Output of a DFT surrogate (not simulated directly):

- YMg2CBi in P4/mmm: ML-r2SCAN lowest plasmon frequency 14.1 eV
- MnAuSb2 in Cm: ML-r2SCAN lowest plasmon frequency 14.8 eV
- AgSn3Te4 in Pm: ML-r²SCAN+rVV10 lowest plasmon frequency 15.1 eV
- Mg6Ag5Co in Immm: ML-r2SCAN lowest plasmon frequency 9.2 eV
- Mn2CoCu8Ir in P-1: ML-r2SCAN lowest plasmon frequency 12.9 eV
- NdSnBi in I-42d: ML-r2SCAN lowest plasmon frequency 13.5 eV
- Ca2Mg4V2Ga9Pd in R3m: ML-r2SCAN lowest plasmon frequency 13.7 eV
- BaSr2Ni2 in P-3m1: ML-r2SCAN lowest plasmon frequency 5.9 eV
- ordered In2.5Ga2.5Pt in C2/m: ML-r2SCAN lowest plasmon frequency 13.0 eV
- AgAuCo4 in P4/mmm: ML-r2SCAN lowest plasmon frequency 13.0 eV
- V4MgAl in R-3m: ML-r2SCAN lowest plasmon frequency 17.0 eV
- Ta2NbGa in P-3m1: ML-r2SCAN lowest plasmon frequency 20.3 eV
- Ca3Y11Ag12IrRu in P-42m: ML-r2SCAN lowest plasmon frequency 11.2 eV
- Ir4Co3 in P6/mmm: ML-r2SCAN lowest plasmon frequency 18.1 eV
- Ho4NiNb12 in Im-3m: ML-r2SCAN lowest plasmon frequency 12.7 eV
- Ho2Pa3Al3 in R3m: ML-r2SCAN lowest plasmon frequency 14.5 eV
- Zr2InS in R-3m: ML-r2SCAN lowest plasmon frequency 15.9 eV
- ordered GdTe0.75Se0.25 in Fmm2: ML-r²SCAN+rVV10 lowest plasmon frequency 15.3 eV
- LaRh6P4 in P-6m2: ML-r2SCAN lowest plasmon frequency 19.5 eV
- HfTi2Tc in Immm: ML-r2SCAN lowest plasmon frequency 11.4 eV
- Sr4Ir2CuSb in R-3m: ML-r2SCAN lowest plasmon frequency 9.9 eV
- Hf2Co3Sc2 in C2/m: ML-r2SCAN lowest plasmon frequency 15.1 eV
- Sc4Ti7Si7NiGe in I4/mmm: ML-r2SCAN lowest plasmon frequency 17.6 eV
- ErZr6Nb3Fe3 in P63/mmc: ML-r2SCAN lowest plasmon frequency 16.2 eV
- Co6Si in R-3m: ML-r2SCAN lowest plasmon frequency 18.6 eV
- SrInSn4 in P21/m: ML-r2SCAN lowest plasmon frequency 12.3 eV
- NbSe in I41md: ML-r²SCAN+rVV10 lowest plasmon frequency 22.4 eV
- ordered Sr6.5Ca0.5AlGa2Ag5 in Cm: ML-r2SCAN lowest plasmon frequency 9.3 eV
- LaNiIrSnP in P21/m: ML-r2SCAN lowest plasmon frequency 15.5 eV
- CeCo4B4-type ErRh4B4: ML-r2SCAN lowest plasmon frequency 20.1 eV
- LaPdGaPt in P4/nmm: ML-r2SCAN lowest plasmon frequency 12.3 eV
- Ca2Y2Hf2Zn5Ni16 in F-43m: ML-r2SCAN lowest plasmon frequency 12.0 eV